# Learned estimates of DFT results for known or invented materials (not first-principles results)

[ML-r2SCAN with HSE06 band edges] Zn15TcCO18 in I41/amd, Li on Zn's site (remark: further charges may be stable): transition level above valence band (0/-1) = 0.6 eV
[ML-HSE06 hybrid DFT] monoclinic GaFe2Sb3 (gallium iron antimonide) in #9, magnesium dopant on a gallium site (remark: further charges may be stable): transition level above valence band (0/-1) = 0.1 eV
[ML-r2SCAN with HSE06 band edges] BiWSbO6 in C2, N on O's site (remark: further charges may be stable): transition level above valence band (0/-1) = 0.8 eV
[ML-HSE06 hybrid DFT] orthorhombic MgGaF5 (magnesium gallium fluoride) in #20, sulfur dopant on a fluorine site (remark: further charges may be stable): transition level above valence band (0/-1) = 5.3 eV
[ML-HSE06 hybrid DFT] orthorhombic Ba-Bi compound Ba5Bi4 in #64, carbon dopant on a bismuth site (remark: further charges may be stable): transition level above valence band (0/-1) = 0.3 eV
[ML-DD-RSH-CAM] orthorhombic GaAlO3 (gallium aluminum oxide) in #33, nickel dopant on a gallium site (remark: further charges may be stable): transition level above valence band (0/-1) = 2.7 eV
[ML-HSE06 hybrid DFT] monoclinic CaSiN2 in #14, nitrogen self-interstitial (remark: further charges may be stable): transition level above valence band (0/-1) = 1.7 eV
[ML-r2SCAN with HSE06 band edges] orthorhombic Ce6Al2H3N11 in #65, lithium dopant on an aluminum site (remark: further charges may be stable): transition level above valence band (0/-1) = 0.3 eV
[ML-r2SCAN with HSE06 band edges] LaTaO4 in I41/a, La on Ta's site (remark: further charges may be stable): transition level above valence band (0/-1) = 1.4 eV
[ML-r2SCAN with HSE06 band edges] triclinic ordered Hf0.75Zr0.25O2 in #1, niobium dopant on a zirconium site (remark: further charges may be stable): transition level above valence band (0/-1) = 4.2 eV
[ML-r2SCAN+rVV10 with HSE06 band edges] tetragonal Al2BiSb (aluminum bismuth antimonide) in #122, bismuth self-interstitial (remark: further charges may be stable): transition level above valence band (0/-1) = 0.7 eV
[ML-HSE06 hybrid DFT] Sr2Si in Pnma, Na on Sr's site (remark: further charges may be stable): transition level above valence band (0/-1) = 0.0 eV
[ML-r2SCAN with HSE06 band edges] Li2CuPS4 in P-1, Zn on Cu's site (remark: further charges may be stable): transition level above valence band (0/-1) = 2.6 eV
[ML-r2SCAN with HSE06 band edges] rhombohedral SrAl2Sb2O7 in #155, lithium dopant on a strontium site (remark: further charges may be stable): transition level above valence band (0/-1) = 1.2 eV
[ML-HSE06 hybrid DFT] triclinic C25H34O3 in #1, nitrogen dopant on an oxygen site (remark: further charges may be stable): transition level above valence band (0/-1) = 2.9 eV
[ML-HSE06 hybrid DFT] MgCdZn2Te4 in I-42m, Pr on Mg's site (remark: further charges may be stable; 4f levels left out): transition level above valence band (0/-1) = 2.3 eV
[ML-r2SCAN with HSE06 band edges] Li3Be3As2P in Cmme, Si on P's site (remark: further charges may be stable): transition level above valence band (0/-1) = 0.3 eV
[ML-HSE06 hybrid DFT] tetragonal MgInGaSe4 (magnesium indium gallium selenide) in #82, nitrogen dopant on a selenium site (remark: further charges may be stable): transition level above valence band (0/-1) = 0.9 eV
[ML-HSE06 hybrid DFT] monoclinic CaSiO3 in #14, sodium dopant on a calcium site (remark: further charges may be stable): transition level above valence band (0/-1) = 1.0 eV
[ML-HSE06 hybrid DFT] rhombohedral SmGaO3 (samarium gallium oxide) in #167, oxygen vacancy (remark: further charges may be stable; 4f levels left out): transition level above valence band (0/-1) = 5.2 eV
[ML-HSE06 hybrid DFT] orthorhombic SrGa2Se4 (strontium gallium selenide) in #66, strontium antisite on the gallium site (remark: further charges may be stable): transition level above valence band (0/-1) = 0.7 eV
[ML-DD-RSH-CAM] Zn2GaSbN4 in Pm, N vacancy (remark: further charges may be stable): transition level above valence band (0/-1) = 2.0 eV
[ML-HSE06 hybrid DFT] orthorhombic CsTbZnSe3 (cesium terbium zinc selenide) in #63, lithium dopant on a zinc site (remark: further charges may be stable; 4f levels left out): transition level above valence band (0/-1) = 0.2 eV
[ML-HSE06 hybrid DFT] monoclinic Na2MnSnO4 (sodium manganese tin oxide) in #13, gadolinium dopant on a sodium site (remark: further charges may be stable; 4f levels left out): transition level above valence band (0/-1) = 2.9 eV